# Estimates from a network trained on simulations for known or invented materials (not first-principles results)

Crystal	Space group	System	Theory	Remark	Result
Ce3HfO8	C2/c	O_Hf	ML-hybrid DFT (HSE06)	further charges may be stable	trap level E_t − E_v (+/0) 1.2 eV
LiUC2N3O12	P2/m	lithium vacancy hopping, ion charge: 1, path: the easiest	ML-r2SCAN on a learned potential's paths	-	E_m 1.0 eV
tetragonal CaHCl (001) on cubic VN (100)	-	-	ML-r2SCAN+rVV10	this method failed a lab check	work of separation 0.5 J/m²
Na0.79Ta0.14Zr0.07O0.88 glass	-	-	ML-r2SCAN+rVV10	a learned potential made the glass	gravimetric density 4.1 g/cm³